Formula, Space group, Case, Method, Remark, (1+/0) defect level above the top of the valence band [eV]
RbRu(CN)₃, Fm3̄m, substitutional dysprosium on the ruthenium site, ML-r2SCAN with HSE06 band edges, further charges may be stable; 4f levels left out, 1.10
CsAgTe, P4/nmm, Cd on Ag's site, ML-r2SCAN with HSE06 band edges, further charges may be stable, 1.40
ErCuS₂, Pnma, substitutional magnesium on the copper site, ML-r2SCAN with HSE06 band edges, further charges may be stable; 4f levels left out, 2.62
Ag2In2Se3S, C2, Ca on Ag's site, ML-r2SCAN+rVV10 with HSE06 band edges, further charges may be stable, 1.10